Properties predicted by machine learning

- tetragonal H$_{17}$C$_{10}$SNO$_3$ (space group P42$_1$2, #90): ML-r²SCAN+rVV10 hole mass 11 m₀
- tetragonal Sn$_2$Nb$_3$ (space group P4/mbm, #127), V$_\text{Nb}$ (q = 0) defect, niobium-rich environment: ML-r²SCAN ΔE$_f$ 1.0 eV
- orthorhombic RhPtSn$_2$Nb$_2$ (space group F222, #22): ML-r²SCAN (remark: without LO-TO splitting) highest-frequency Γ mode without LO–TO splitting 239 1/cm
- (0001) rhombohedral Sc$_3$Mn$_3$GePt$_2$ surface (space group R$\bar{3}$, #148): ML-RPBE OH adsorption energy (RPBE) -1.6 eV
- amorphous SiO2/HfO2 with an oxide layer of 75% Mo and 25% Pr: ML-r²SCAN (remark: a learned potential made the glass; this method failed a lab check; the HfO2 is largely crystalline) threshold voltage shift -0.36 V
- (11$\bar{2}$0) trigonal Ce$_2$Cs$_2$Se$_3$S surface (space group P3m1, #156): ML-r²SCAN+rVV10 VBM depth below vacuum 2.7 eV
- tetragonal ZnSi$_3$Sn$_3$Ge$_2$F$_{24}$ (space group P4/mnc, #128): ML-r²SCAN estimated E$_g$ 4.8 eV
- orthorhombic EuMgBr$_4$ (space group Pca2$_1$, #29): ML-r²SCAN+rVV10 formation energy from the elements -2.0 eV atom⁻¹
- amorphous As19Si18Sb7S56: ML-r²SCAN+rVV10 (remark: a learned potential made the glass) mass density 2.7 g/cm3
- rhombohedral GeAs$_2$Te$_4$ (space group R3m, #160): ML-GGA-PBEsol ρ(300 K) 74 μΩ cm
- Ni7Mn23O40 (space group C2): ML-r²SCAN+U hole mass 4 m₀
- glassy Ta-Ti-B (19 at.% Ti and 18 at.% B, balance Ta): ML-r²SCAN (remark: a learned potential made the glass; the modulus is about 15% above a fully relaxed glass's) modulus of elasticity in tension 163 GPa
- tetragonal Mg$_2$AgAsS$_4$ (space group I$\bar{4}$2m, #121), S$_\text{i}$ defect: ML-HSE (remark: further charges may be stable) (0/+) defect level above the top of the valence band 0.4 eV
- Zr-Si-Al-Ti-O glass (cation ratio Zr:Si:Al:Ti = 68:15:11:6): ML-r²SCAN+rVV10 (remark: a learned potential made the glass) formation energy relative to the pure elements -3.5 eV atom⁻¹
- Gd3AsSe2 (space group P-3m1): ML-r²SCAN+rVV10 formation energy from the elements -2.0 eV atom⁻¹
- monoclinic Al$_2$MgLi$_2$S$_5$ (space group P2$_1$, #4): ML-r²SCAN r2SCAN-calculated ε$_{inf}$ 3.9